Output of a DFT surrogate (not first-principles results):

According to ML-r²SCAN, rhombohedral SnPd₂Sr (R3̄m, rhombohedral) has a G of 27 GPa.